| Compound | Space group | Case | Functional | Valence band maximum below the vacuum level [eV] |
|---|---|---|---|---|
| Zn2GaTaN4 | Pmn21 | (110) surface, from the bulk band edges | ML-HSE06 | 6.25 |